Estimates for ideal, clean interfaces

P4<sub>2</sub>/mnm SnO<sub>2</sub> (110) deposited on I-42d AgGaTe<sub>2</sub> (101) | ML-estimated r²SCAN+rVV10 | work of separation 0.99 J/m²
Zr(0001) on HfSiO4(101) (zircon structure) | ML-estimated r²SCAN+rVV10 (remark: this method failed a lab check: a work of adhesion's change between two substrates) | work of separation 2.17 J/m²
Fd-3m YNi<sub>2</sub> (100) deposited on Fm-3m ZrN (100) | ML-estimated r²SCAN+rVV10 | work of separation 2.41 J/m²
P-421c Pd4Se(100) on Fm-3m Ir(100) | ML-estimated r²SCAN+rVV10 | work of separation 4.61 J/m²
Pnnm CrB4(001) on P-6m2 ZrTe(10-11) | ML-estimated r²SCAN+rVV10 | work of separation 3.02 J/m²
P2/c ScTaO<sub>4</sub> (010) deposited on Pna2<sub>1</sub> MgSiN<sub>2</sub> (010) | ML-estimated r²SCAN+rVV10 | work of separation 2.43 J/m²
P4<sub>2</sub>/mnm RuO<sub>2</sub> (100) deposited on Fm-3m PmPo (100) | ML-estimated r²SCAN+rVV10 | work of separation 2.66 J/m²
Pnma Ni<sub>2</sub>Si (001) deposited on P6<sub>3</sub>/mmc WSe<sub>2</sub> (0001) | ML-estimated r²SCAN+rVV10 (remark: this method failed a lab check: work of separation) | work of separation 0.94 J/m²
P6<sub>2</sub>22 NbSi<sub>2</sub> (10-10) deposited on Pm-3m CsAu (110) | ML-estimated r²SCAN+rVV10 (remark: this method failed a lab check: work of separation) | work of separation 1.18 J/m²
P-6m2 NbN (10-10) deposited on P-4m2 Si<sub>3</sub>Ge (210) [diamond structure (310)] | ML-estimated r²SCAN+rVV10 (remark: this method failed a lab check: work of separation) | work of separation 1.5 J/m²
I4/mcm Zr2Si(101) on Fm-3m TiN(100) | ML-estimated r²SCAN+rVV10 | work of separation 1.8 J/m²
Pm-3m ScAl<sub>3</sub> (110) deposited on Cmcm TlI (111) | ML-estimated r²SCAN+rVV10 (remark: this method failed a lab check: work of separation) | work of separation 0.95 J/m²
P6<sub>3</sub>/mmc Lu (10-10) deposited on C2/m TaAs<sub>2</sub> (20-1) | ML-estimated r²SCAN+rVV10 | work of separation 3.26 J/m²
BaF<sub>2</sub> (110) with an In (101) overlayer | ML-estimated r²SCAN+rVV10 (remark: this method failed a lab check: a work of adhesion's change between two substrates) | work of separation 0.35 J/m²
Pm-3m RuAl (100) deposited on Fddd TiSi<sub>2</sub> (111) | ML-estimated r²SCAN+rVV10 | work of separation 5.59 J/m²
Pm-3m YbIn (110) deposited on P-4m2 CdZnTe<sub>2</sub> (100) [zincblende (110)] | ML-estimated r²SCAN+rVV10 (remark: this method failed a lab check: work of separation) | work of separation 1.25 J/m²